Machine-learning estimates, not calculations

## HfO2 (Pca21), Mg atom occupying a Hf site next to Si at an O site
surrogate HSE06 results
remark: shallow levels aren't counted
location of ε(+2/0) above the valence band edge: 3.44 eV